Properties predicted by machine learning for known or invented materials (not simulated directly)

Calculations on amorphous Ti50Sn22S28 with ML-r²SCAN+rVV10 (remark: a learned potential made the glass) yield a Young's modulus of 87 GPa.
Calculations on amorphous Ba60Te29Si11 oxide with ML-r²SCAN+rVV10 (remark: a learned potential made the glass) yield a Young's modulus of 36.6 GPa.
With ML-r2SCAN, we obtain for amorphous C55B28Ta17 (remark: a learned potential made the glass; the modulus is about 15% above a fully relaxed glass's) a Young's modulus of 208 GPa.
With ML-r²SCAN+rVV10, we obtain for Al–Sb–Se glass (22 at.% Al, 57 at.% Sb and 21 at.% Se) (remark: a learned potential made the glass) a Young's modulus of 38.4 GPa.